Values estimated by a neural network for real and hypothetical materials (not simulated directly)

Calculations on amorphous Hf63Mg21Al16 oxynitride with 31% N with ML-r2SCAN+rVV10 (remark: a learned potential made the glass) yield a formation energy of -2.87 eV atom⁻¹.

Calculations on amorphous Al43Si33Li18Ba6 oxide with ML-r2SCAN+rVV10 (remark: a learned potential made the glass) yield a formation energy of -3.05 eV atom⁻¹.

Calculations on amorphous Zr58Sc42 oxide with ML-r2SCAN+rVV10 (remark: a learned potential made the glass) yield a formation energy of -3.72 eV atom⁻¹.

Calculations on a-SnO2–Al2O3–In2O3 (85.1 mol% SnO2, 9.8 mol% Al2O3, 5.2 mol% In2O3) with ML-r2SCAN+rVV10 (remark: a learned potential made the glass) yield a formation energy of -1.96 eV atom⁻¹.

With ML-r2SCAN+rVV10, we obtain for a-Si11C81O8 (at.%, density 2.637 g/cm³) (remark: a learned potential made the glass) a formation energy of 0.23 eV atom⁻¹.

With ML-r2SCAN+rVV10, we obtain for a-In2O3–La2O3 (86 mol% In2O3, 14 mol% La2O3) (remark: a learned potential made the glass) a formation energy of -2.05 eV atom⁻¹.

Calculations on amorphous Te43As29Se28 with ML-r2SCAN+rVV10 (remark: a learned potential made the glass) yield a formation energy of 0.06 eV atom⁻¹.

Calculations on amorphous Hf41Ta28Al16La15 oxide with ML-r2SCAN+rVV10 (remark: a learned potential made the glass) yield a formation energy of -3.47 eV atom⁻¹.

With ML-r2SCAN+rVV10, we obtain for a-Sb7Te7Se86 (at.%) (remark: a learned potential made the glass) a formation energy of 0.07 eV atom⁻¹.

With ML-r2SCAN+rVV10, we obtain for amorphous Al64Hf36 oxynitride with 25% N (remark: a learned potential made the glass) a formation energy of -2.88 eV atom⁻¹.

Calculations on a-HfO2–SrO (86 mol% HfO2, 14 mol% SrO) with ML-r2SCAN+rVV10 (remark: a learned potential made the glass) yield a formation energy of -3.70 eV atom⁻¹.

Calculations on amorphous Hf52Al30La12Ti6 oxide with ML-r2SCAN+rVV10 (remark: a learned potential made the glass) yield a formation energy of -3.58 eV atom⁻¹.

Calculations on a-TeO2–SiO2–Al2O3 (48.1 mol% TeO2, 44.9 mol% SiO2, 7 mol% Al2O3) with ML-r2SCAN+rVV10 (remark: a learned potential made the glass) yield a formation energy of -2.11 eV atom⁻¹.

Calculations on amorphous Hf66Ta34 oxynitride with 50% N with ML-r2SCAN+rVV10 (remark: a learned potential made the glass) yield a formation energy of -2.49 eV atom⁻¹.

With ML-r2SCAN, we obtain for amorphous Ni77La15Cu8 (remark: a learned potential made the glass) a formation energy of -0.06 eV atom⁻¹.

Calculations on amorphous Co61Nb25Hf14 alloy (at.%) with ML-r2SCAN (remark: a learned potential made the glass) yield a formation energy of 0.00 eV atom⁻¹.

Calculations on amorphous Pt79Nb8B13 alloy (at.%) with ML-r2SCAN (remark: a learned potential made the glass) yield a formation energy of -0.31 eV atom⁻¹.

Calculations on amorphous Al38Ti34N28 oxide with ML-r2SCAN+rVV10 (remark: a learned potential made the glass) yield a formation energy of -2.78 eV atom⁻¹.

Calculations on a-Y0.48La0.43Al0.09O0.91N0.39 with ML-r2SCAN+rVV10 (remark: a learned potential made the glass) yield a formation energy of -2.99 eV atom⁻¹.

Calculations on a-Nb2O5–Ta2O5–ZrO2–ZnO (30.2 mol% Nb2O5, 24.8 mol% Ta2O5, 32.6 mol% ZrO2, 12.4 mol% ZnO) with ML-r2SCAN+rVV10 (remark: a learned potential made the glass) yield a formation energy of -3.01 eV atom⁻¹.

Calculations on a-Ge6As5Te57S32 (at.%) with ML-r2SCAN+rVV10 (remark: a learned potential made the glass) yield a formation energy of 0.05 eV atom⁻¹.

With ML-r2SCAN, we obtain for amorphous Fe67Co12P3C18 alloy (at.%) (remark: a learned potential made the glass) a formation energy of 0.16 eV atom⁻¹.

Calculations on amorphous Ga60Ir24Ca16 alloy (at.%) with ML-r2SCAN (remark: a learned potential made the glass) yield a formation energy of -0.36 eV atom⁻¹.

With ML-r2SCAN+rVV10, we obtain for a-Ta2O5–HfO2–SiO2–BaO (19.8 mol% Ta2O5, 35.9 mol% HfO2, 28.7 mol% SiO2, 15.6 mol% BaO) (remark: a learned potential made the glass) a formation energy of -3.27 eV atom⁻¹.